# ML estimates for known or invented materials (not first-principles results)

Er₂HfGa₆ (C2/m); ML-r²SCAN; 400–700 nm absorption cross section per volume of a sphere in water in the small-particle limit 11.3 μm²/μm³
Y₆SSe₅ (C2/m); ML-r²SCAN; 400–700 nm absorption cross section per volume of a sphere in water in the small-particle limit 48.3 μm²/μm³
Ti4Mn3Mg (P4/mmm); ML-r²SCAN; 400–700 nm absorption cross section per volume of a sphere in water in the small-particle limit 9.1 μm²/μm³
La₄Pt₃Cu (Pmm2); ML-r²SCAN; 400–700 nm absorption cross section per volume of a sphere in water in the small-particle limit 17.7 μm²/μm³
Ca2NbPt3Hf4 (P-4m2); ML-r²SCAN; 400–700 nm absorption cross section per volume of a sphere in water in the small-particle limit 18.6 μm²/μm³
YAu₃Al (Pmmn); ML-r²SCAN; 400–700 nm absorption cross section per volume of a sphere in water in the small-particle limit 23.9 μm²/μm³
Sr₂₁Al₂₆Zn₁₄ (Pm); ML-r²SCAN; 400–700 nm absorption cross section per volume of a sphere in water in the small-particle limit 16.0 μm²/μm³
Mg₅InPd₂Ru₂ (P4/nmm); ML-r²SCAN; 400–700 nm absorption cross section per volume of a sphere in water in the small-particle limit 20.6 μm²/μm³
dichromium nitride (P2/c); ML-r²SCAN; 400–700 nm absorption cross section per volume of a sphere in water in the small-particle limit 11.9 μm²/μm³
Pd₉Bi₂P (P4/mmm); ML-r²SCAN; 400–700 nm absorption cross section per volume of a sphere in water in the small-particle limit 13.2 μm²/μm³
La₄IrAu₃ (P4/mmm); ML-r²SCAN; 400–700 nm absorption cross section per volume of a sphere in water in the small-particle limit 23.3 μm²/μm³
HfAgSi2 (P-3m1); ML-r²SCAN; 400–700 nm absorption cross section per volume of a sphere in water in the small-particle limit 13.5 μm²/μm³